compound & symmetry & case & theory & result \\
\hline
HfN3 & Pm-3m & - & ML-DFT-r2SCAN & orientation-averaged linear expansion coefficient α(300 K) 8 ppm/°C \\
cubic Si3N4(100) slab & Fd-3m & from the bulk band edges & ML-DFT-r2SCAN & ionisation energy 7.2 eV \\
cubic HfAg(110) slab & Pm-3m & - & ML-DFT-r2SCAN & E_vac − E_F 4.2 eV \\
MgSc4Al6O16 & C2/m & - & ML-PBE0 & formation energy from the elements -3.3 eV atom⁻¹ \\